Calculated results with some random noise added

Q: What does approximate HSE06 give for the H interstitial adjacent to a single Si atom replacing C in 4H-SiC?
A: The binding energy (attraction positive) for Si_C(0) + H_i(+1) → Si_C–H_i(+1) is 0.26 eV.